Output of a DFT surrogate for materials that may not exist

We ran ML-r2SCAN+U on Sr<sub>2</sub>IrO<sub>4</sub> (distrontium iridium tetroxide) (space group Cmce) and found that its bulk modulus is 141 GPa.
When Ni on Li's site in LiTaTe2 (space group P63/mmc) is calculated with ML-DD-RSH-CAM (remark: further charges may be stable), the transition level above valence band (0/-1) is 0.91 eV.
When URhGe (space group Pnma) is calculated with ML-DFT (r2SCAN), the shear modulus is 48.4 GPa.
We ran ML-DFT (r2SCAN) on Cu with Tl in solid solution (500 K) and found that its free energy of segregation to grain boundaries is -0.75 eV.
We ran ML-r2SCAN+rVV10 with HSE06 band edges on I4/mmm TiH2(101) on P63mc MgTe(11-20) (remark: this method failed a lab check) and found that its electron barrier is 1.22 eV.
When non-crystalline As–Se–S (10 at.% As, 4 at.% Se and 86 at.% S) is calculated with ML-r2SCAN+rVV10 (remark: a learned potential made the glass), the density is 2.32 g/cm³.
When monolayer PbI2 on TaC(100) is calculated with ML-r2SCAN+rVV10 with HSE06 band edges (remark: this method failed a lab check), the electron barrier is -0.49 eV.
We ran ML-DFT (r2SCAN) on Ba<sub>2</sub>Ra<sub>4</sub>SiSe<sub>3</sub> (space group P3m1) and found that its plasma frequency is 0.77 eV.